Properties predicted by machine learning for possibly hypothetical materials:

Compound & Symmetry & Theory & Optical birefringence (λ → ∞) \\
\hline
Na3Li3Hf2Br7Cl7 & Cm & ML-r2SCAN shifted to the HSE06 gap & 0.0231 \\